Surrogate-model predictions

* Nb(110) (Im-3m) on AlSb(100) (F-43m): ML-predicted r2SCAN+rVV10 (remark: this method failed a lab check: work of separation) work of separation 2.48 J/m²
* ZrTe$_5$(010) (Cmcm) on Nb$_2$AlC(0001) (P6$_3$/mmc): ML-predicted r2SCAN+rVV10 work of separation 2.15 J/m²
* P42/mnm Ti2N(110) on Imma Ca3GeO(121): ML-predicted r2SCAN+rVV10 (remark: this method failed a lab check: work of separation) work of separation 1.95 J/m²
* Ir$_3$Si(101) (I4/mcm) on Pt(100) (Fm-3m): ML-predicted r2SCAN+rVV10 work of separation 4.66 J/m²
* Fm-3m NaI(110) on Fddd Sc2S3(001): ML-predicted r2SCAN+rVV10 work of separation 0.47 J/m²
* interface between Cd(0001) and Ca-terminated CaTiO$_3$(010): ML-predicted r2SCAN+rVV10 (remark: this method failed a lab check: a work of adhesion's change between two substrates) work of separation 0.55 J/m²
* Co$_2$FeSi(110) (Fm-3m) on ScGe(010) (Cmcm): ML-predicted r2SCAN+rVV10 work of separation 2.89 J/m²
* SrAu$_2$O$_4$(112) (I4$_1$/a) on ZnV$_2$O$_6$(10-1) (C2/m): ML-predicted r2SCAN+rVV10 work of separation 0.98 J/m²
* Hf$_3$Ge(110) (P4$_2$/n) on MgAu(110) (Pm-3m): ML-predicted r2SCAN+rVV10 work of separation 3.12 J/m²
* HfMo$_2$(100) (Fd-3m) on Ta$_2$B(001) (I4/mcm): ML-predicted r2SCAN+rVV10 work of separation 4.83 J/m²
* SrMg$_2$As$_2$(0001) (P-3m1) on ZrSe$_2$(0001) (P-3m1): ML-predicted r2SCAN+rVV10 work of separation 0.51 J/m²
* CuTe(001) (Pmmn) on FeNi$_3$(100) (Pm-3m): ML-predicted r2SCAN+rVV10 work of separation 1.74 J/m²
* TeO$_2$(100) (P4$_1$2$_1$2) on RuAl$_2$(001) (Fddd): ML-predicted r2SCAN+rVV10 work of separation 1.37 J/m²
* Nb$_5$N$_6$(0001) (P6$_3$/mcm) on ThTe(111) (Pm-3m): ML-predicted r2SCAN+rVV10 work of separation 3.65 J/m²
* ZnSnF$_6$(01-12) (R-3) on FeSe$_2$(001) (Pnnm): ML-predicted r2SCAN+rVV10 work of separation 0.81 J/m²
* MoO$_2$(001) (P4$_2$/mnm) on MnF$_2$(100) (P4$_2$/mnm): ML-predicted r2SCAN+rVV10 (remark: this method failed a lab check: work of separation) work of separation 1.38 J/m²
* Ta(110) (Im-3m) on MgTe(11-20) (P6$_3$mc): ML-predicted r2SCAN+rVV10 (remark: this method failed a lab check: work of separation) work of separation 1.59 J/m²
* interface between Rh(001) and VN(001): ML-predicted r2SCAN+rVV10 (remark: this method has passed no lab check, and failed one on pairs that react) work of separation 2.9 J/m²
* Ti$_2$InN(0001) (P6$_3$/mmc) on CoSn(10-10) (P6/mmm): ML-predicted r2SCAN+rVV10 work of separation 4.29 J/m²
* interface between RuAl(110) and CoSi$_2$(111): ML-predicted r2SCAN+rVV10 (remark: this method has passed no lab check, and failed one on pairs that react) work of separation 3.89 J/m²
* YNi$_2$(100) (Fd-3m) on VTc(110) (Pm-3m): ML-predicted r2SCAN+rVV10 work of separation 3.92 J/m²
* PbSe(100) (Fm-3m) on Zn$_2$SnO$_4$(001) (Imma) [spinel (100)]: ML-predicted r2SCAN+rVV10 work of separation 1.15 J/m²
* ZrTe(11-20) (P-6m2) on Mo$_2$GaC(0001) (P6$_3$/mmc): ML-predicted r2SCAN+rVV10 work of separation 2.89 J/m²
* Pnma Ir3Si4(100) on Pbam Ti9Se2(100): ML-predicted r2SCAN+rVV10 work of separation 4.52 J/m²
* SiO$_2$(101) (P4$_1$2$_1$2) on NaNO$_3$(0001) (R-3c): ML-predicted r2SCAN+rVV10 work of separation 1.47 J/m²
* interface between Fe(110) and W$_2$C(101): ML-predicted r2SCAN+rVV10 (remark: this method has passed no lab check, and failed one on pairs that react) work of separation 4.69 J/m²
* Mo$_3$Al$_2$C(100) (P4$_1$32) on InSe(0001) (P6$_3$/mmc): ML-predicted r2SCAN+rVV10 (remark: this method failed a lab check: work of separation) work of separation 0.94 J/m²
* P21/c HfO2(10-1) on Ibam Ba2ZnAs2(110): ML-predicted r2SCAN+rVV10 work of separation 0.89 J/m²
* interface between Ag(111) and NaTaO$_3$(010): ML-predicted r2SCAN+rVV10 (remark: this method failed a lab check: a work of adhesion's change between two substrates) work of separation 0.52 J/m²
* P-3m1 La2O3(0001) on R-3m CdCl2(0001): ML-predicted r2SCAN+rVV10 work of separation 0.37 J/m²
* Er(10-10) (P6$_3$/mmc) on ScAl$_3$(100) (Pm-3m): ML-predicted r2SCAN+rVV10 work of separation 2.63 J/m²
* LaSb(100) (Fm-3m) on In(001) (I4/mmm): ML-predicted r2SCAN+rVV10 work of separation 0.91 J/m²